Estimates, from a fitted model

Columns: ML-estimated band gap [electron-volts]; ML-estimated average volume per atom [Å³]; ML-estimated compression modulus [GPa]; ML-estimated hardness [GPa]; ML-estimated Debye temperature [K]
Se1.66Te0.34W = 1.45 21.3 49.3 3.59 213
orthorhombic CuBiSeCl2 [#63] = 1.20 23.0 41.4 0.92 191
orthorhombic La1.5Rh0.5S3 [#60] = 1.35 22.2 84 3.63 314
Ga0.88In0.12P = 2.24 20.9 83 8.0 416
Fe2MgS4 = 0.84 19.15 64 2.30 337
RbLiCl2 = 8.24 26.7 20.3 0.264 223
tetragonal Li2MgGeSe4 [#121] = 2.31 23.8 38.6 2.28 249
Rh2O2Se = 0.85 12.69 172 7.1 352
BaMg0.9Cu0.1S2O8 = 3.62 12.83 54 4.19 409
CuCS0.7O0.3N = 3.73 16.43 30.0 2.62 236
K2ZnSi3S8 = 4.13 24.0 25.7 2.27 270
BiSCl0.27I0.73 = 1.61 28.7 25.4 0.78 143
Ru(SeO4)2 = 1.99 14.01 26.6 4.54 278
K2RbRhF6 = 3.38 17.13 37.0 1.92 275
LiAsMnO4 = 3.78 11.60 87 3.95 466
K2ZnSiS4 = 3.97 24.6 24.8 1.54 253